Machine-learning estimates, not calculations

compound; functional; remark; result
hafnium(10-10) grown on dimolybdenum nitride (001); ML-r2SCAN+rVV10; -; work of separation (WoS) 4.12 J m-2
Y4C5(010) grown on vanadium(111); ML-r2SCAN+rVV10; -; work of separation (WoS) 4.47 J m-2
yttrium sesquicarbide (110) grown on praseodymium scandate (001); ML-r2SCAN+rVV10; this method failed a lab check: work of separation; work of separation (WoS) 1.76 J m-2
I4/mcm Zr2Ni(101) on I4/mcm CoSn2(101); ML-r2SCAN+rVV10; -; work of separation (WoS) 3.37 J m-2
beryllium(0001) deposited on nickel monosilicide (011) (MnP type); ML-r2SCAN+rVV10; this method has passed no lab check, and failed one on pairs that react; interfacial cleavage energy 2.72 J m-2
I4/mcm CuAl2(110) on P21/c MoO2(010); ML-r2SCAN+rVV10; -; work of separation (WoS) 2.35 J m-2
ThIr5(11-21) grown on Pt2B(0001); ML-r2SCAN+rVV10; -; work of separation (WoS) 3.87 J m-2
gold(100) grown on K2PtS2(011); ML-r2SCAN+rVV10; this method failed a lab check: work of separation; work of separation (WoS) 0.7 J m-2
cerium(111) deposited on Ti-ended pentatitanium trisilicide (10−11) (Mn5Si3 type); ML-r2SCAN+rVV10; this method has passed no lab check, and failed one on pairs that react; interfacial cleavage energy 2.84 J m-2
potassium bromide (100) grown on copper germanium selenide (010); ML-r2SCAN+rVV10; -; work of separation (WoS) 0.22 J m-2
YGe(111) grown on nickel ditelluride (0001); ML-r2SCAN+rVV10; -; work of separation (WoS) 1.1 J m-2
TaIr3(111) grown on PaIr3(100); ML-r2SCAN+rVV10; -; work of separation (WoS) 5.06 J m-2
R-3 In6WO12(0001) on R-3m TlBiTe2(01-12); ML-r2SCAN+rVV10; -; work of separation (WoS) 0.58 J m-2
ruthenium(10-10) grown on gold(100); ML-r2SCAN+rVV10; -; work of separation (WoS) 3.4 J m-2
Pnma CuSbS2(100) on Fm-3m SrO(100); ML-r2SCAN+rVV10; -; work of separation (WoS) 0.6 J m-2
cobalt disilicide (110) grown on lead selenide (110); ML-r2SCAN+rVV10; this method failed a lab check: work of separation; work of separation (WoS) 1.22 J m-2
tantalum disulfide (0001) grown on BaNbO3(100); ML-r2SCAN+rVV10; -; work of separation (WoS) 1.85 J m-2
CuPd(110) on TiSi2(111) (C49 structure); ML-r2SCAN+rVV10; this method has passed no lab check, and failed one on pairs that react; interfacial cleavage energy 3.47 J m-2
Pm-3m VTc(111) on R-3m GeSb2Te4(0001); ML-r2SCAN+rVV10; this method failed a lab check: work of separation; work of separation (WoS) 2.51 J m-2
P4/mmm MnPd(001) on P63/mmc Pt2Si3(10-10); ML-r2SCAN+rVV10; -; work of separation (WoS) 3.31 J m-2
Pm-3m VRh3(110) on P63/mmc WB2(0001); ML-r2SCAN+rVV10; -; work of separation (WoS) 5.58 J m-2
scandium monoselenide (100) grown on LaMg3(100); ML-r2SCAN+rVV10; -; work of separation (WoS) 1.08 J m-2
Cu3Sn(100) grown on indium nitride (10-10); ML-r2SCAN+rVV10; this method failed a lab check: work of separation; work of separation (WoS) 1.74 J m-2
P21/m ZrTe3(001) on Fm-3m ZrN(100); ML-r2SCAN+rVV10; -; work of separation (WoS) 1.26 J m-2
palladium(111) deposited on N-ended Ti3AlN(111) (antiperovskite type); ML-r2SCAN+rVV10; this method has passed no lab check, and failed one on pairs that react; interfacial cleavage energy 3.72 J m-2
molybdenum disilicide (001) grown on NbIr(101); ML-r2SCAN+rVV10; -; work of separation (WoS) 4.16 J m-2
TiRu(111) grown on cubic zinc sulfide (110); ML-r2SCAN+rVV10; this method failed a lab check: work of separation; work of separation (WoS) 2.25 J m-2
PdCoO2(01-15) grown on potassium chloride (100); ML-r2SCAN+rVV10; this method failed a lab check: work of separation; work of separation (WoS) 0.57 J m-2
ruthenium dioxide (101) grown on tungsten diselenide (0001); ML-r2SCAN+rVV10; this method failed a lab check: work of separation; work of separation (WoS) 0.45 J m-2
LaRu2(110) grown on Pd3B(001); ML-r2SCAN+rVV10; -; work of separation (WoS) 3.38 J m-2
Pm-3n V3Ge(110) on P-4m2 AlGaAs2(100) [zincblende (110)]; ML-r2SCAN+rVV10; this method failed a lab check: work of separation; work of separation (WoS) 3.43 J m-2
dizirconium silicide (101) grown on zinc gallium selenide (100); ML-r2SCAN+rVV10; this method failed a lab check: work of separation; work of separation (WoS) 1.76 J m-2